A fitted model's guesses for known or invented materials.

When Sc₄In₂O₉ (scandium indium oxide) (P1̄) is calculated with ML-r2SCAN+SOC, the r2SCAN band gap with spin-orbit coupling is 4.04 eV.
We ran ML-r2SCAN+SOC on Na₃Ba₂PaTe₆ (sodium barium protactinium telluride) (C2/m) and found that its r2SCAN band gap with spin-orbit coupling is 1.16 eV.
We ran ML-r2SCAN+SOC on Na₂PdC₄N₄ (P2₁/c) and found that its r2SCAN band gap with spin-orbit coupling is 3.59 eV.
When Nb₃Rb₅OF₁₈ (I4cm) is calculated with ML-r2SCAN+SOC, the r2SCAN band gap with spin-orbit coupling is 4.91 eV.
When C14H11BrSeNO (P-1) is calculated with ML-r2SCAN+SOC, the r2SCAN band gap with spin-orbit coupling is 2.20 eV.
When SrPtF₆ (strontium platinum fluoride) (P3̄1c) is calculated with ML-r2SCAN+SOC, the r2SCAN band gap with spin-orbit coupling is 3.07 eV.
We ran ML-r2SCAN+SOC on Li₂Na₃IO₆ (C2/m) and found that its r2SCAN band gap with spin-orbit coupling is 3.07 eV.
We ran ML-r2SCAN+SOC on HfNa₂I₂Cl₄ (C2/m) and found that its r2SCAN band gap with spin-orbit coupling is 3.15 eV.
When BaLaGaTe₄ (barium lanthanum gallium telluride) (P2₁/m) is calculated with ML-r2SCAN+SOC, the r2SCAN band gap with spin-orbit coupling is 0.55 eV.
We ran ML-r2SCAN+SOC on K3RbOBr2 (Immm) and found that its r2SCAN band gap with spin-orbit coupling is 1.34 eV.
We ran ML-r2SCAN+SOC on Fr2GeSe3 (C2/m) and found that its r2SCAN band gap with spin-orbit coupling is 1.86 eV.
When Sr₂ZnSb₂ (strontium zinc antimonide) (Cmc2₁) is calculated with ML-r2SCAN+SOC, the r2SCAN band gap with spin-orbit coupling is 0.52 eV.
When CaAsSe₂F (P1̄) is calculated with ML-r2SCAN+SOC, the r2SCAN band gap with spin-orbit coupling is 1.17 eV.
When CsAlCl₄ (cesium aluminum chloride) (Pnma) is calculated with ML-r2SCAN+SOC, the r2SCAN band gap with spin-orbit coupling is 6.25 eV.
We ran ML-r2SCAN+SOC on NaCaAs (sodium calcium arsenide) (P4̄2m) and found that its r2SCAN band gap with spin-orbit coupling is 1.84 eV.
When Na₃AgN₄O₁₂ (R32) is calculated with ML-r2SCAN+SOC, the r2SCAN band gap with spin-orbit coupling is 2.60 eV.